ML estimates for materials that may not exist (not calculations):

Task: estimate the ML-DFT-r2SCAN result for the a-SiO2/a-HfO2 heterostructure with a ternary oxide interlayer of 75 cation% Ac and 25 cation% Y (remark: a learned potential made the glass; this method failed a lab check; the HfO2 is largely crystalline).
Answer: threshold voltage shift -0.56 V

Q: What does ML-r²SCAN+rVV10 give for amorphous Ti0.55Nb0.26Lu0.19O2.03 (remark: a learned potential made the glass)?
A: The E-modulus is 108 GPa.

Q: What does ML-r²SCAN+rVV10 with HSE06 band edges give for the NaF (100)/6H SiC (10-10) interface, fit 3?
A: The valence-band edge of NaF above that of SiC is -4.4 eV.

Task: estimate the ML-r²SCAN+rVV10 result for GdTlBr6 [C2, #5].
Answer: E_f -1.3 eV atom⁻¹